Surrogate-model predictions

## cubic ZrRu(110) grown on orthorhombic YAlO3(001)
ML-estimated r2SCAN+rVV10 results
remark: this method failed a lab check: work of separation
interface separation energy: 1.92 J/m^2

## orthorhombic IrGe(001) grown on L12 NbRh3(100)
ML-estimated r2SCAN+rVV10 results
interface separation energy: 4.04 J/m^2